These calculated values have been blurred a little, so none is exact.

Note that the approximate DFT-HSE06 pair binding energy (Fermi energy at the valence band edge, positive means attraction) for the Si_C–H_i complex in 4H-SiC is 0.31 eV.
The entry for the Nb_Hf–Vac_Hf complex in monoclinic HfO2 (No. 14) (remark: the host may rearrange around Nb_Hf–v_Hf(+1); Nb_Hf–v_Hf can rearrange into a lower defect; v_Hf(+1) can rearrange into a lower defect; the host may rearrange around v_Hf(+1); a lower state of v_Hf(+1) may be missing) records the approximate DFT-HSE06 pair binding energy (Fermi level at the host's own trapped hole's level, positive means attraction) as about -0.1 eV.
Method: approximate DFT-r2SCAN; property: pair binding energy ((Mg_B-Si_B)• formed from Mg_B× + Si_B•, positive means attraction); structure: the Mg_B–Si_B complex in h-BN; value: 0.62 eV.
Our approximate DFT-r2SCAN estimate of the pair binding energy ((Hf_Al-N_O)••• formed from Hf_Al• + N_O••, positive means attraction) for Hf on Al's site next to N on O's site in theta-Al2O3 (C2/m) (remark: the host may rearrange around Hf_Al–N_O(+3)) is -1.39 eV.
The approximate DFT-HSE06 prediction for the pair binding energy (Fermi energy at mid-gap, positive means attraction) of the Hf_Si–Li_i complex in quartz (SiO2) (No. 154) is about -0.1 eV.
For a system consisting of the N_O–Vac_O complex in m-HfO2 (remark: the host may rearrange around N_O–v_O(+7); N_O–v_O(+7) may not be converged; N_O(+5) may not be converged), the approximate DFT-HSE06 pair binding energy ((N_O-Vac_O)••••••• formed from N_O••••• + Vac_O••, positive means attraction) is about -0.96 eV.
